Approximate values from a learned model for materials that may not exist.

Task: estimate the ML-RPBE result for the NiPd2Te2(0001) surface (space group P321, no. 150).
Answer: RPBE adsorption energy of H 0.27 eV

Task: estimate the ML model of the study of adsorption in HSE06 (starting from r²SCAN's structures) result for the ZnPd2Al(110) surface (space group Fm-3m, no. 225).
Answer: hydrogen adsorption energy calculated with the HSE06 hybrid functional -0.30 eV

Q: What does ML-RPBE give for the Pu2O2Te(101) surface (space group I4/mmm, no. 139)?
A: The RPBE adsorption energy of H is 0.02 eV.

Task: estimate the ML-DFT-r2SCAN result for the LaRuGe(001) surface (space group Pnma, no. 62).
Answer: r2SCAN-calculated sulfur adsorption energy ΔE_S -2.80 eV

Task: estimate the ML-DFT-r2SCAN result for the NaIn12(110) surface (space group I4/mmm, no. 139).
Answer: DFT-r2SCAN NH3 adsorption energy -0.56 eV

Task: estimate the ML-RPBE result for the CoCu5SnGe(100) surface (space group Pm, no. 6).
Answer: RPBE adsorption energy of H -0.19 eV

Q: What does ML-RPBE give for the (01-15) surface of K2Ag2Sn (space group R-3m)?
A: The RPBE adsorption energy of H is 0.02 eV.

Task: estimate the ML model of the study of adsorption in HSE06 (starting from r²SCAN's structures) result for the RbCaAsO4(111) surface (space group Cmcm, no. 63).
Answer: ΔE_ads(CO) at the HSE06 level -0.39 eV

Q: What does ML-RPBE give for the (010) surface of LaAg2Ru (space group Cmcm)?
A: The RPBE adsorption energy of OH is -1.00 eV.

Task: estimate the ML model of the study of adsorption in HSE06+D4 (starting from r²SCAN's structures) result for the VCoIr2(001) surface (space group Cmcm, no. 63).
Answer: energy change on hydrogen adsorption using the HSE06 hybrid functional with Grimme's D4 dispersion -0.99 eV

Task: estimate the ML-DFT-r2SCAN result for the CaBi2Te4(10-11) surface (space group R-3m, no. 166).
Answer: r2SCAN-calculated chlorine adsorption energy ΔE_Cl -0.50 eV

Q: What does ML-RPBE give for the (21-31) surface of ZrTi5V3B7 (space group P-6)?
A: The RPBE adsorption energy of NH2 is -1.59 eV.

Task: estimate the ML-DFT-r2SCAN result for the Sc8RuSn2(100) surface (space group Immm, no. 71).
Answer: r2SCAN-calculated hydrogen adsorption energy ΔE_H -1.24 eV

Q: What does ML-BEEF-vdW, on RPBE's structures give for the YPd2Zn9(105) surface (space group I41/amd, no. 141)?
A: The E_ads(H) from BEEF-vdW is -0.29 eV.

Task: estimate the ML-RPBE result for the (110) surface of Ag5SnSe5 (space group P4322).
Answer: RPBE adsorption energy of OH 0.95 eV

Task: estimate the ML-RPBE result for the B2MoPt2Si5(001) surface (space group Pmmn, no. 59).
Answer: RPBE adsorption energy of H -0.38 eV